Surrogate-model predictions

Crystal	Space group	Case	Functional	Remark	Result
tungstenite (tungsten disulfide)	P63/mmc	Si–vacancy defect pair (Si_W–V_W)	ML-hybrid DFT (HSE06)	-	binding energy (positive if they attract) (Si_W(0) + v_W(0) → Si_W–v_W(0)) 0.88 eV
zinc-blende ZnTe	-	diffusion of interstitial Re, charge state +1	ML-predicted DFT (r2SCAN)	-	migration barrier 1.1 eV
IGZO	P2/m	Li–Si defect pair (Li_In–Si_In), ordered alloy	surrogate hybrid DFT (HSE06)	-	binding energy (positive if they attract) (Li_In(0) + Si_In(+1) → Li_In–Si_In(+1)) 0.67 eV
alpha-Al2O3	R-3c	C on Al's site next to Na on Al's site	surrogate hybrid DFT (HSE06)	shallow levels aren't counted	transition level above valence band (+1/0) 1.13 eV
diamond-cubic silicon	-	Si-vacancy-assisted migration of Si-site Ru, charge state -2	estimated DFT (r2SCAN)	-	migration barrier 1.7 eV
wurtzite gallium nitride	P63mc	vacancy–Ni defect pair (V_N–Ni_i)	ML-estimated hybrid DFT (HSE06)	shallow levels aren't counted	transition level below conduction band (0/-1) 0.17 eV
h-BN	P63/mmc	B on N's site next to La on B's site	ML-estimated hybrid DFT (HSE06)	-	binding energy (positive if they attract) (B_N(+1) + La_B(+2) + h⁺ → B_N–La_B(+4)) 3.53 eV
MgO	Fm-3m	Mn migration by the interstitial mechanism, rock-salt, charge +3	surrogate DFT (r2SCAN)	-	migration barrier 0.95 eV
YOF	R-3m	S migration by the interstitial mechanism, rhombohedral, charge +2	ML-predicted DFT (r2SCAN)	-	migration barrier 1.48 eV
m-hafnium oxide	-	Li–N defect pair (Li_i–N_i)	ML-predicted hybrid DFT (HSE06)	-	binding energy (positive if they attract) (Li_i(+1) + N_i(-3) → Li_i–N_i(-2)) 1.29 eV
monoclinic zirconia	-	Fe–Nb defect pair (Fe_Zr–Nb_Zr)	ML-predicted hybrid DFT (HSE06)	-	binding energy (positive if they attract) (Fe_Zr(-2) + Nb_Zr(-1) → Fe_Zr–Nb_Zr(-3)) -0.29 eV
monoclinic gallium oxide	-	C–N defect pair (C_O–N_O)	surrogate hybrid DFT (HSE06)	shallow levels aren't counted	transition level above valence band (+5/+4) 0.65 eV
diamond (carbon)	-	Ge–O defect pair (Ge_C–O_i)	ML-predicted hybrid DFT (HSE06)	shallow levels aren't counted	transition level above valence band (+1/0) 0.24 eV
rhombohedral perovskite lanthanum aluminate	-	B–Na defect pair (B_Al–Na_Al)	ML-predicted hybrid DFT (HSE06)	shallow levels aren't counted	transition level above valence band (+1/0) 0.59 eV
rutile titanium dioxide	-	Cl–Mo defect pair (Cl_O–Mo_Ti)	surrogate hybrid DFT (HSE06)	-	binding energy (positive if they attract) (Cl_O(+1) + Mo_Ti(+2) → Cl_O–Mo_Ti(+3)) -0.16 eV
AlAs	F-43m	O migration by the interstitial mechanism, zinc-blende, charge 0	ML-predicted DFT (r2SCAN)	-	migration barrier 2.11 eV
zinc-blende GaP	F-43m	Y on Ga's site next to interstitial H	ML-estimated hybrid DFT (HSE06)	shallow levels aren't counted	transition level above valence band (+1/-1) 1.31 eV
zinc-blende ZnS	-	S-vacancy-assisted migration of S-site Se, charge state 0	ML-predicted hybrid DFT (HSE06)	-	migration barrier 2.56 eV
germanium-I	-	Li–Li defect pair (Li_i–Li_i)	surrogate hybrid DFT (HSE06)	shallow levels aren't counted	transition level below conduction band (+2/0) 0.12 eV
molybdenite (molybdenum disulfide)	P63/mmc	Te–S defect pair (Te_S–S_i)	ML-predicted hybrid DFT (HSE06)	shallow levels aren't counted	transition level below conduction band (0/-2) 0.09 eV
zinc-blende Si0.5Ge0.5	-	As–O defect pair (As_Si–O_Ge), ordered alloy	ML-hybrid DFT (HSE06)	-	binding energy (positive if they attract) (As_Si(+1) + O_Ge(-2) → As_Si–O_Ge(-1)) 1.66 eV
zircon-type hafnium silicate	-	C–Sr defect pair (C_Hf–Sr_Si)	ML-predicted hybrid DFT (HSE06)	-	binding energy (positive if they attract) (C_Hf(0) + Sr_Si(-1) → C_Hf–Sr_Si(-1)) 2.39 eV
In2O3	Ia-3	Sb migration by the interstitial mechanism, bixbyite, charge +1	ML-estimated DFT (r2SCAN)	-	migration barrier 1.02 eV
2H-WSe2	P63/mmc	Be on W's site next to La on W's site	ML-hybrid DFT (HSE06)	-	binding energy (positive if they attract) (Be_W(0) + La_W(+1) → Be_W–La_W(+1)) 1.97 eV